- a-Ti0.81Al0.19O1.905: ML-r2SCAN with HSE06's shift (remark: a learned potential made the glass; this method failed a lab check) estimated Tauc gap energy ET 4.05 eV
- a-La0.87Nb0.13O1.63: ML-r2SCAN with HSE06's shift (remark: a learned potential made the glass; this method failed a lab check) estimated Tauc gap energy ET 4.64 eV
- amorphous P44Al39Nb17 oxide: ML-r2SCAN with HSE06's shift (remark: a learned potential made the glass; this method failed a lab check) estimated Tauc gap energy ET 4.65 eV
- amorphous Al79La18Hf3 oxide: ML-r2SCAN with HSE06's shift (remark: a learned potential made the glass; this method failed a lab check) estimated Tauc gap energy ET 6.19 eV
- a-SiAlYOxNy (Si:Al:Y = 56:38:6, O:N = 54:46): ML-r2SCAN with HSE06's shift (remark: a learned potential made the glass; this method failed a lab check) estimated Tauc gap energy ET 4.96 eV
- a-Si0.43B0.39Al0.18O1.715: ML-r2SCAN with HSE06's shift (remark: a learned potential made the glass; this method failed a lab check) estimated Tauc gap energy ET 7.43 eV
- amorphous As41Si11Y48: ML-r2SCAN with HSE06's shift (remark: a learned potential made the glass; this method failed a lab check) estimated Tauc gap energy ET 2.20 eV
- a-Ge18Sb13Si9Te60: ML-r2SCAN with HSE06's shift (remark: a learned potential made the glass; this method failed a lab check) estimated Tauc gap energy ET 0.71 eV
- a-P30S66Si4: ML-r2SCAN with HSE06's shift (remark: a learned potential made the glass; this method failed a lab check) estimated Tauc gap energy ET 2.71 eV
- a-Si0.35B0.28K0.24Al0.13O1.435: ML-r2SCAN with HSE06's shift (remark: a learned potential made the glass; this method failed a lab check) estimated Tauc gap energy ET 6.66 eV
- a-P31Se13Te56: ML-r2SCAN with HSE06's shift (remark: a learned potential made the glass; this method failed a lab check) estimated Tauc gap energy ET 0.70 eV
- a-LaCaOxNy (La:Ca = 93:7, O:N = 48:52): ML-r2SCAN with HSE06's shift (remark: a learned potential made the glass; this method failed a lab check) estimated Tauc gap energy ET 2.58 eV
- a-BaZrSiOxNy (Ba:Zr:Si = 65:22:13, O:N = 88:12): ML-r2SCAN with HSE06's shift (remark: a learned potential made the glass; this method failed a lab check) estimated Tauc gap energy ET 3.64 eV
- a-SiHfAlOxNy (Si:Hf:Al = 60:21:19, O:N = 72:28): ML-r2SCAN with HSE06's shift (remark: a learned potential made the glass; this method failed a lab check) estimated Tauc gap energy ET 4.61 eV
- a-SiYMgAlOxNy (Si:Y:Mg:Al = 51:19:18:12, O:N = 75:25): ML-r2SCAN with HSE06's shift (remark: a learned potential made the glass; this method failed a lab check) estimated Tauc gap energy ET 5.09 eV
- a-Ge14Sb39Se37Te10: ML-r2SCAN with HSE06's shift (remark: a learned potential made the glass; this method failed a lab check) estimated Tauc gap energy ET 0.69 eV
- a-S17Sb35Se48: ML-r2SCAN with HSE06's shift (remark: a learned potential made the glass; this method failed a lab check) estimated Tauc gap energy ET 1.35 eV
- amorphous As20Se16Te64: ML-r2SCAN with HSE06's shift (remark: a learned potential made the glass; this method failed a lab check) estimated Tauc gap energy ET 0.67 eV
- a-ZrScOxNy (Zr:Sc = 91:9, O:N = 36:64): ML-r2SCAN with HSE06's shift (remark: a learned potential made the glass; this method failed a lab check) estimated Tauc gap energy ET 2.79 eV
- amorphous Ga61Y39 oxide: ML-r2SCAN with HSE06's shift (remark: a learned potential made the glass; this method failed a lab check) estimated Tauc gap energy ET 4.19 eV
- a-SiBOxNy (Si:B = 86:14, O:N = 55:45): ML-r2SCAN with HSE06's shift (remark: a learned potential made the glass; this method failed a lab check) estimated Tauc gap energy ET 5.15 eV
- amorphous 91HfO<sub>2</sub>·9GeO<sub>2</sub>: ML-r2SCAN with HSE06's shift (remark: a learned potential made the glass; this method failed a lab check) estimated Tauc gap energy ET 5.38 eV
- a-SiBAlOxNy (Si:B:Al = 64:27:9, O:N = 34:66): ML-r2SCAN with HSE06's shift (remark: a learned potential made the glass; this method failed a lab check) estimated Tauc gap energy ET 4.77 eV
- a-Al0.52Hf0.34Y0.14O1.67: ML-r2SCAN with HSE06's shift (remark: a learned potential made the glass; this method failed a lab check) estimated Tauc gap energy ET 5.80 eV
- amorphous Ga28Te45Se27: ML-r2SCAN with HSE06's shift (remark: a learned potential made the glass; this method failed a lab check) estimated Tauc gap energy ET 0.86 eV
- a-B6S6Se88: ML-r2SCAN with HSE06's shift (remark: a learned potential made the glass; this method failed a lab check) estimated Tauc gap energy ET 1.53 eV
- a-SiBaZrOxNy (Si:Ba:Zr = 73:14:13, O:N = 65:35): ML-r2SCAN with HSE06's shift (remark: a learned potential made the glass; this method failed a lab check) estimated Tauc gap energy ET 4.07 eV
- a-Al0.7Te0.3O1.65: ML-r2SCAN with HSE06's shift (remark: a learned potential made the glass; this method failed a lab check) estimated Tauc gap energy ET 4.11 eV
- a-Bi20Nb41Se39: ML-r2SCAN with HSE06's shift (remark: a learned potential made the glass; this method failed a lab check) estimated Tauc gap energy ET 1.76 eV
- a-Sn0.63Ge0.19W0.18O2.18: ML-r2SCAN with HSE06's shift (remark: a learned potential made the glass; this method failed a lab check) estimated Tauc gap energy ET 3.37 eV
- a-As21Ga13Se23Te43: ML-r2SCAN with HSE06's shift (remark: a learned potential made the glass; this method failed a lab check) estimated Tauc gap energy ET 0.84 eV
- amorphous Sc60Si40 oxide: ML-r2SCAN with HSE06's shift (remark: a learned potential made the glass; this method failed a lab check) estimated Tauc gap energy ET 5.86 eV